{"formula": "As1 Se1 Y2", "sg": "R-3m, No. 166", "case": "(10-14) face", "xc": "ML-r2SCAN", "work function [eV]": 2.79}
{"formula": "AuBeAl", "sg": "F-43m", "case": "(111) surface", "xc": "ML-r2SCAN+rVV10", "work function [eV]": 4.48}